Surrogate-model predictions

* wurtzite AlN [P63mc], P on Al's site next to interstitial vanadium (V, which isn't a vacancy): ML-predicted HSE06 (remark: shallow levels aren't counted) (3+/2+) level relative to the valence band maximum 2.64 eV
* zinc-blende GaAs [F-43m], Ag on Ga's site next to B on Ga's site: ML-HSE06 (remark: shallow levels aren't counted) (0/-) level relative to the valence band maximum 0.21 eV
* 2H-tungsten(IV) selenide, (N_Se–P_W) defect complex: ML-HSE06 (remark: shallow levels aren't counted) (-/2-) level relative to the valence band maximum 0.89 eV
* cubic indium sesquioxide, (In_O–F_i) defect complex: ML-predicted HSE06 (remark: shallow levels aren't counted) (2+/0) level relative to the valence band maximum 2.21 eV
* polar orthorhombic hafnium dioxide [Pca2_1, no. 29], (Ca_Hf–Li_i) defect complex: ML-predicted HSE06 (remark: shallow levels aren't counted) (+/-) level relative to the valence band maximum 0.98 eV
* 4H-carborundum, (Al_C–Ti_Si) defect complex: estimated HSE06 (remark: shallow levels aren't counted) (0/-) level relative to the valence band maximum 1.6 eV
* α-quartz silicon dioxide [P3_221, no. 154], (O_Si–Vac_Si) defect complex: ML-estimated HSE06 (remark: shallow levels aren't counted) (3-/4-) level relative to the valence band maximum 6.22 eV
* β-Si3N4 [P63/m], interstitial C next to interstitial Mn: estimated HSE06 (remark: shallow levels aren't counted) (3+/2+) level relative to the valence band maximum 0.49 eV